Surrogate-model predictions

tetragonal Hf1 O4 Si1 [I41/amd, No. 141], defect pair of a substitutional aluminum impurity at the hafnium site and a substitutional rhenium impurity at the silicon site; surrogate HSE06 (remark: shallow levels aren't counted); (-4/-3) charge transition level above the VBM 6.97 eV
zinc-blende ZnTe [F-43m, No. 216], Mg_i migration, doubly positive; ML-predicted r2SCAN; migration barrier 0.78 eV
zinc-blende GaAs [F-43m], B on Ga's site next to Ta on Ga's site; ML-HSE06 (remark: shallow levels aren't counted); (0/+1) charge transition level above the VBM 0.9 eV
zinc-blende SiC, defect pair of a substitutional vanadium impurity at the silicon site and a substitutional zinc impurity at the silicon site; estimated HSE06 (remark: shallow levels aren't counted); (-1/0) charge transition level above the VBM 0.58 eV
SiGe [F-43m], vanadium migration by the interstitial mechanism, ordered zinc-blende, charge +3; estimated HSE06; migration barrier 1.39 eV
cubic Y2O3 [Ia-3, No. 206], defect pair of a substitutional carbon impurity at the yttrium site and a chlorine interstitial defect; ML-HSE06; complex binding energy (positive means attraction) for C_Y^{••} + Cl_i^{•} -> (C_Y–Cl_i)^{•••} 0.75 eV
zinc-blende InP [F-43m, No. 216], defect pair of a substitutional antimony impurity at the indium site and a substitutional silicon impurity at the indium site; surrogate HSE06 (remark: shallow levels aren't counted); (+2/+3) charge transition level above the VBM 0.54 eV
wurtzite BeO, defect pair of a substitutional nitrogen impurity at the oxygen site and a substitutional silicon impurity at the beryllium site; ML-predicted HSE06; complex binding energy (positive means attraction) for N_O′ + Si_Be^{••} -> (N_O–Si_Be)^{•} 2.86 eV